* La₂H₄S [R-3m]: ML-r2SCAN meta-GGA electronic band gap at the r2SCAN level without SOC 2.43 eV
* Ca₂MgHgCl₈ [R-3m]: ML-r2SCAN meta-GGA electronic band gap at the r2SCAN level without SOC 3.03 eV
* YTcCo₂Sb₂ [Pmn2₁]: ML-r2SCAN meta-GGA electronic band gap at the r2SCAN level without SOC 0.37 eV
* Bi₆MgO₈(SO₄)₂ [C2/m]: ML-r2SCAN meta-GGA electronic band gap at the r2SCAN level without SOC 3.41 eV
* Na₄TiO₂S₂ [P-1]: ML-r2SCAN meta-GGA electronic band gap at the r2SCAN level without SOC 3.48 eV
* GaAl₄As₅ [P3m1]: ML-r2SCAN meta-GGA electronic band gap at the r2SCAN level without SOC 1.60 eV
* Rb3Hg2Br2F5 [I4/mmm]: ML-r2SCAN meta-GGA electronic band gap at the r2SCAN level without SOC 1.79 eV
* K₃Al₁₀Si₂AsO₂₃ [P-1]: ML-r2SCAN meta-GGA electronic band gap at the r2SCAN level without SOC 4.68 eV
* Sr₄Zn₃F₁₄ [P-62m]: ML-r2SCAN meta-GGA electronic band gap at the r2SCAN level without SOC 5.65 eV
* Li2Y2Si3O10 [I4/mmm]: ML-r2SCAN meta-GGA electronic band gap at the r2SCAN level without SOC 5.54 eV
* Fr₂Zr(AsO₄)₂ [P-3m1]: ML-r2SCAN meta-GGA electronic band gap at the r2SCAN level without SOC 4.72 eV
* Tl3Sr2PaS6 [C2/m]: ML-r2SCAN meta-GGA electronic band gap at the r2SCAN level without SOC 1.80 eV